Estimates for ideal, clean interfaces

At the ML-r2SCAN+rVV10 level, the Cu3Al(021)/Nb6C5(110) interface shows a W_sep of 3.14 J/m^2.
According to ML-r2SCAN+rVV10, I-42d MgSiAs2(101) on I-4 Cu2ZnGeTe4(001) has a W_sep of 1.09 J/m^2.
At the ML-r2SCAN+rVV10 level, the LaPt2(111)/La4Ti3O12(01-12) interface (remark: this method failed a lab check: work of separation) shows a W_sep of 2.45 J/m^2.
According to ML-r2SCAN+rVV10, the Hf(0001)/SnO2(101) interface (remark: this method failed a lab check: work of separation) has a W_sep of 6.3 J/m^2.